Source of all values: a machine-learned model estimating the named method's output, not calculations or measurements. Some random noise has been added.

The ML-predicted HSE06 functional places the defect-defect binding energy for a single Sc interstitial directly beside a vacant B site in bulk hexagonal BN (remark: all defects neutral) at 9.9 eV.
Checked the ML-predicted r2SCAN film-substrate work of separation (including relaxation, with the impurity remaining on the surface where it is more stable) for the Pd(111)/B-type pentoxide-type Ta2O5(100) interface after the addition of F at a coverage of 0.82 ML (remark: not checked against measurements) and got 0.6 J/m².
With ML-predicted HSE06, the binding energy (drop in energy from two distant neutral defects to one neutral pair) for a pair of adjacent defects in C (Fd-3m) comprising an extra Ni atom between lattice sites and Fe at an interstitial site is about 4.3 eV.
Property: segregation energy (final minus initial energy as the dopant leaves the semiconductor interior for the best interface site); system: the O interstitial located at the SiGe(110)/VIr3 (relaxed from COD 1538096) boundary (remark: an idealized interface); ML-predicted r2SCAN value: -0.31 eV.
The short answer is that the ML-predicted HSE06 binding energy (cost of moving the two defects far apart, all species neutral) for Si containing a single Ni interstitial and Cu at an interstitial site as nearest neighbours is about 0.9 eV.
ML-predicted HSE06 predicts the neutral binding energy (referenced to the two isolated neutral defects, positive if pairing is favoured) for a single Al interstitial immediately neighbouring an extra vanadium atom between lattice sites in orthorhombic Si2N2O to be about 1.8 eV.
ML-predicted r2SCAN+rVV10 | the Ru(0001)/rhombohedral perovskite-type LaAlO3(10-10) interface with O at a dose of 2.1e14 cm^-2 (remark: this method failed a lab check: a work of adhesion's change between two substrates) | relaxed film-substrate work of separation | 1.58 J/m2
The ML-predicted r2SCAN+rVV10 functional places the relaxed work of separation for the Au(001)/tugarinovite-type MoO2(010) junction incorporating H at 0.60 monolayer coverage (remark: this method has passed no lab check, and failed one on pairs that react) at about 0.6 J/m².
For the defect-pair binding energy (all species neutral, positive for attraction) of one N atom in an interstitial position in the first coordination shell of a single Ti interstitial in Si3N4, ML-predicted HSE06 yields about 5.8 eV.
If you need the defect-defect binding energy for the Cu_Ge substitutional defect directly beside a single Ti atom replacing Ge in Ge (remark: all defects neutral), ML-predicted HSE06 gives 0.53 eV.
Our ML-predicted HSE06 estimate of the binding energy (neutral pair relative to its separate neutral parts, positive if bound) for substitutional As on the Si site immediately neighbouring the In_Ge substitutional defect in SiGe, ordered as zinc blende (the real alloy is random) is about 1.9 eV.
In the ML-predicted r2SCAN description of Na at an interstitial site at the interface of Si(001) with an overlayer of NbC (remark: an idealized interface), the interfacial segregation energy is -1.0 eV.
